A fitted model's guesses for known or invented materials:

At the ML-DFT-r2SCAN level, ZnIr₄La₂Si₃ [#115] shows a cohesive energy of 6.2 eV/atom.